Estimates, from a fitted model

Columns: ML-estimated elastic modulus [GPa]; ML-estimated thermal conductivity k [W/mK]; ML-estimated Debye temperature [K]; ML-estimated bulk modulus B [GPa]; ML-estimated formation energy [eV/atom]
LaSc3Ga9, 132 17.5 340 81 -0.61
Cr5 Ga3, 179 5.5 450 136 -0.10
C1 Ni4, 194 25.2 390 211 0.02
Ta0.98Ti0.98Nb0.04C1.3Co0.7, 319 14.3 470 236 -0.68
Ge1 H3 (Pm-3n, no. 223), 15.4 6.7 220 6.6 0.20
Bi2O2.7I0.3, 57 0.94 190 38.0 -1.20
Zr1.94Ti0.06SnC, 198 25.9 410 145 -0.88
Al0.76Ga0.04Co6.32W0.88, 264 19.7 450 209 -0.09
Cu0.91Fe0.09, 140 78 330 139 0.06
In1 Pb3, 27.3 21.8 100 39.1 -0.07
Ag1 C2 Sc1, 131 21.8 400 114 -0.08
Cs1 Ga1, 17.5 1.18 130 13.6 -0.22
Cu1 Fe1 O1 Se1, 59 6.0 250 64 -0.76
Al2.9285Ni0.4099Pd1.6396Fe0.022, 190 52 430 142 -0.74
Fe2 Si1 Ta1, 309 22.0 450 230 -0.41
Nb1 Pt1 Zr1, 173 9.8 260 184 -0.71
Fe1 Mn1 Ru1, 242 18.3 410 175 -0.04
Cu1 Mn1 (C2/m, no. 12), 127 45.5 360 99 -0.02
Ba4As1.3Co1.3, 23.3 0.65 120 20.8 -0.56
Tb0.06Sm0.94Al1.05Ge0.96, 131 2.42 390 83 -0.72
Zr3Cu, 114 12.7 270 101 -0.14
Zr2Al0.44Pb0.56C, 206 23.2 420 134 -0.81
Ti0.38Ta0.53V0.0864Sb0.0036P (Fm-3m, no. 225), 263 7.8 460 179 -1.05
Ce3 Ga1 O1, 96 11.7 230 73 -1.48
Pd7 Zr2, 222 46.8 340 183 -0.80
Fe3.49Ge0.51N0.95 (I4/mcm), 200 6.1 410 173 -0.11
Mn1 Ni1 Pd2, 169 58 320 152 -0.27
C7 N3 Nb3 Zr7, 434 23.1 680 242 -1.26
Ag1 Ge4 Lu1 Mn3, 148 5.9 340 104 -0.31
Ne0.9Sb0.1, 8.2 2.03 120 3.25 -0.95
Ti0.95V0.05La0.86B0.1, 60 1.49 220 54 -0.09
GdNi1.96Co1.04 (R-3m), 119 21.2 280 115 -0.28